Rough figures, taken from calculations and perturbed at random.

Within approximate HSE06, the binding energy for neutral defects (energy cost of separating the pair) for a vacancy of Sb next to interstitial H in zinc-blende GaSb (F-43m) (remark: v_Sb–H_i can rearrange into a lower defect; v_Sb can rearrange into a lower defect) comes to about 2.28 eV.
Approximate HSE06 puts the binding energy for neutral defects (energy cost of separating the pair) for Mn on Ga's site next to S on N's site in wurtzite GaN (P63mc) at 2.3 eV.
The short answer is that the approximate HSE06 binding energy for neutral defects (energy cost of separating the pair) for a pair made of substitutional arsenic and substitutional nitrogen (As_Si–N_Si) in diamond cubic silicon (Fd-3m) is 1.85 eV.
Result for a pair made of silicon substituting for hafnium and a vacancy on the hafnium sublattice (Si_Hf–V_Hf) in monoclinic hafnium oxide (P21/c) (remark: the host may rearrange around Si_Hf–v_Hf(0); Si_Hf–v_Hf can rearrange into a lower defect; the host may rearrange around v_Hf(0)), approximate HSE06 level, binding energy for neutral defects (energy cost of separating the pair): about 0.9 eV.
Result for P on C's site next to interstitial H in C (Fd-3m), approximate HSE06 level, binding energy for neutral defects (energy cost of separating the pair): about 2.64 eV.
The predicted binding energy for neutral defects (energy cost of separating the pair) for a pair made of niobium substituting for zirconium and a vacancy on the oxygen sublattice (Nb_Zr–V_O) in monoclinic zirconia (P21/c), using approximate HSE06, is about 0.49 eV.
What does approximate HSE06 give for the binding energy for neutral defects (energy cost of separating the pair) of a pair made of germanium substituting for indium and tin substituting for indium (Ge_In–Sn_In) in bixbyite indium oxide (Ia-3)? about -0.63 eV.
Evaluating the binding energy for neutral defects (energy cost of separating the pair) for Ag on Si's site next to interstitial H in diamond cubic Si (Fd-3m) with approximate HSE06 gives about 1.4 eV.
The value we adopt for the approximate HSE06 binding energy for neutral defects (energy cost of separating the pair) of a pair made of lithium substituting for gallium and silicon substituting for gallium (Li_Ga–Si_Ga) in monoclinic gallium oxide is 3.6 eV.
Method: approximate HSE06; property: binding energy for neutral defects (energy cost of separating the pair); structure: a pair made of substitutional germanium and a silicon self-interstitial (Ge_Si–Si_i) in diamond cubic silicon; value: about 0.2 eV.
If approximate HSE06 is used for a pair made of phosphorus substituting for germanium and a vacancy on the silicon sublattice (P_Ge–V_Si) in zinc-blende Si0.5Ge0.5 (an ordered alloy), the resulting binding energy for neutral defects (energy cost of separating the pair) is 1.71 eV.
The entry for a pair made of aluminum substituting for titanium and fluorine substituting for oxygen (Al_Ti–F_O) in antiferrodistortive strontium titanate (remark: sensitive to the host's soft mode; the perfect host can distort, which the reference lacks) records the approximate HSE06 binding energy for neutral defects (energy cost of separating the pair) as 3.26 eV.
The approximate HSE06 functional places the binding energy for neutral defects (energy cost of separating the pair) for a pair made of a vacancy on the boron sublattice and hydrogen at an interstitial site (V_B–H_i) in zinc-blende boron arsenide at 2.94 eV.
Method: approximate HSE06; property: binding energy for neutral defects (energy cost of separating the pair); structure: a vacancy of O next to interstitial H in rhombohedral LaAlO3 (R-3c) (remark: the atom fills the vacancy); value: 3.55 eV.
This section concerns a pair made of beryllium substituting for gallium and zinc substituting for gallium (Be_Ga–Zn_Ga) in beta-gallium oxide (C2/m), whose binding energy for neutral defects (energy cost of separating the pair) in approximate HSE06 is about 0.58 eV.
